Surrogate-model predictions

{"compound": "P63/mmc V2AlC(0001)/R-3m RbLaS2(0001) interface", "method": "surrogate r2SCAN+rVV10", "remark": "this method failed a lab check: work of separation", "work of separation [J m-2]": 0.38}
{"compound": "Pm-3n V3Sn(100)/P63/mmc BaAgSb(10-10) interface", "method": "surrogate r2SCAN+rVV10", "remark": "this method failed a lab check: work of separation", "work of separation [J m-2]": 1.45}
{"compound": "Fm-3m NbC(100)/P4/nmm BaHBr(001) interface", "method": "surrogate r2SCAN+rVV10", "remark": "this method failed a lab check: work of separation", "work of separation [J m-2]": 0.5}
{"compound": "P4/mbm Hf3Ge2(100)/P6/mmm YGa2(11-20) interface", "method": "surrogate r2SCAN+rVV10", "work of separation [J m-2]": 2.33}
{"compound": "Fm-3m YSe(100)/Cmcm ZrSi(001) interface", "method": "surrogate r2SCAN+rVV10", "work of separation [J m-2]": 1.27}
{"compound": "Nb(110) on TiSi-terminated Mn5Si3-type Ti5Si3(10−11)", "method": "surrogate r2SCAN+rVV10", "remark": "this method has passed no lab check, and failed one on pairs that react", "work of separation [J m-2]": 3.67}
{"compound": "Pm-3m LaZn(110) on P-4m2 InGaSb2(112) [zincblende (110)]", "method": "surrogate r2SCAN+rVV10", "remark": "this method failed a lab check: work of separation", "work of separation [J m-2]": 1.65}
{"compound": "Fm-3m Co2MnGa(110)/Pnnm RuAs2(010) interface", "method": "surrogate r2SCAN+rVV10", "remark": "this method failed a lab check: work of separation", "work of separation [J m-2]": 2.76}
{"compound": "Mo(110) on aluminium diboride-type MgB2(10−11)", "method": "surrogate r2SCAN+rVV10", "remark": "this method has passed no lab check, and failed one on pairs that react", "work of separation [J m-2]": 4.01}
{"compound": "Fd-3m LuIr2(110)/Fd-3m C(110) interface", "method": "surrogate r2SCAN+rVV10", "remark": "this method failed a lab check: work of separation", "work of separation [J m-2]": 4.56}
{"compound": "P6/mmm TaB2(0001)/Pm-3m PdCu3(100) interface", "method": "surrogate r2SCAN+rVV10", "work of separation [J m-2]": 4.65}
{"compound": "Fm-3m ZrN(100)/Pm-3m Sr3BiN(100) interface", "method": "surrogate r2SCAN+rVV10", "remark": "this method failed a lab check: work of separation", "work of separation [J m-2]": 1.2}
{"compound": "P63/mcm Sc5Si3(0001) on P-3m1 CaZn2P2(0001)", "method": "surrogate r2SCAN+rVV10", "remark": "this method failed a lab check: work of separation", "work of separation [J m-2]": 1.98}
{"compound": "Fd-3m ZnGa2O4(100)/Cmcm SnSe(010) interface", "method": "surrogate r2SCAN+rVV10", "work of separation [J m-2]": 0.87}
{"compound": "P63/mmc Zr2InN(0001) on C2/m CuAl(001)", "method": "surrogate r2SCAN+rVV10", "work of separation [J m-2]": 3.81}
{"compound": "Pm-3m SrTiO3(100)/I41/a BaMoO4(112) interface", "method": "surrogate r2SCAN+rVV10", "work of separation [J m-2]": 0.83}